Estimated by a model fitted to DFT

cubic Sc2O3 in Ia-3, vacancy of Sc next to interstitial Cr; ML-HSE06; binding energy of the complex (energy released on pairing) for E<sub>F</sub> at the CBM: 0.88 eV
ZnSe (zinc(II) selenide), Zr diffusing interstitially, doubly positive; ML-estimated r2SCAN; migration barrier: 1.38 eV